Output of a DFT surrogate for known or invented materials

We ran ML-r2SCAN with HSE06 band edges on a hydrogen interstitial defect in Al<sub>3</sub>YN<sub>4</sub> (Cm) (in the growth that favours it most) (remark: further charges may be stable) and found that its formation energy with Fermi level in mid gap is 0.3 eV. We ran ML-r2SCAN with HSE06 band edges on a platinum atom occupying a gallium lattice site in Ga<sub>2</sub>O<sub>3</sub> (R-3c) (in the growth that favours it most) (remark: further charges may be stable) and found that its formation energy with Fermi level in mid gap is 0.5 eV. When an antimony interstitial defect in AlLu<sub>3</sub>O<sub>6</sub> (Cmc2<sub>1</sub>) (in the growth that favours it most) is calculated with ML-r2SCAN with HSE06 band edges (remark: further charges may be stable), the formation energy with Fermi level in mid gap is 5.8 eV. When an oxygen-site vacancy in NpLaO<sub>4</sub> (P2<sub>1</sub>/c) (in the growth that favours it most) is calculated with ML-r2SCAN with HSE06 band edges (remark: further charges may be stable), the formation energy with Fermi level in mid gap is 0.1 eV. When a fluorine atom occupying an oxygen lattice site in AlGaO<sub>3</sub> (R32) (in the growth that favours it most) is calculated with ML-r2SCAN with HSE06 band edges (remark: further charges may be stable), the formation energy with Fermi level in mid gap is 0.0 eV. We ran ML-r2SCAN with HSE06 band edges on a lithium atom occupying a calcium lattice site in cotunnite-type CaF<sub>2</sub> (in the growth that favours it most) (remark: further charges may be stable) and found that its formation energy with Fermi level in mid gap is -1.7 eV. We ran ML-r2SCAN with HSE06 band edges on a fluorine atom occupying an oxygen lattice site in MoSrO<sub>4</sub> (P2<sub>1</sub>/c) (in the growth that favours it most) (remark: further charges may be stable) and found that its formation energy with Fermi level in mid gap is 0.2 eV. We ran ML-r2SCAN with HSE06 band edges on the oxygen self-interstitial in Zr<sub>2</sub>PtBa<sub>4</sub>O<sub>10</sub> (Cmce) (in the growth that favours it most) (remark: further charges may be stable) and found that its formation energy with Fermi level in mid gap is 1.4 eV. We ran ML-r2SCAN with HSE06 band edges on N on O's site in YNbO4 (I41/a) (in the growth that favours it most) (remark: further charges may be stable) and found that its formation energy with Fermi level in mid gap is 1.8 eV. When an oxygen-site vacancy in BaZnC<sub>2</sub>O<sub>6</sub> (R-3) (in the growth that favours it most) is calculated with ML-r2SCAN with HSE06 band edges (remark: further charges may be stable), the formation energy with Fermi level in mid gap is 2.2 eV. When interstitial F in SmSeF (P4/nmm) (in the growth that favours it most) is calculated with ML-r2SCAN with HSE06 band edges (remark: further charges may be stable), the formation energy with Fermi level in mid gap is 2.5 eV. We ran ML-r2SCAN with HSE06 band edges on interstitial O in Gd6OsO12 (R-3) (in the growth that favours it most) (remark: further charges may be stable) and found that its formation energy with Fermi level in mid gap is 1.5 eV. When Sb on Si's site in Mg2Si2As3P (C2) is calculated with an ML model of the study of a defect (r2SCAN, against HSE06's band edges) (remark: further charges may be stable), the defect's formation energy in mid-gap, under the growth that favours it is 1.0 eV. We ran ML-r2SCAN with HSE06 band edges on a hydrogen interstitial defect in ZnO (P6<sub>3</sub>mc) (in the growth that favours it most) (remark: further charges may be stable) and found that its formation energy with Fermi level in mid gap is 0.6 eV. We ran ML-r2SCAN with HSE06 band edges on a magnesium atom occupying a scandium lattice site in ScAsO<sub>4</sub> (I4<sub>1</sub>/amd) (in the growth that favours it most) (remark: further charges may be stable) and found that its formation energy with Fermi level in mid gap is 0.4 eV. We ran ML-r2SCAN+rVV10 with HSE06 band edges on a zirconium atom occupying a praseodymium lattice site in PrOCl (P4/nmm) (in the growth that favours it most) (remark: further charges may be stable) and found that its formation energy with Fermi level in mid gap is -0.4 eV.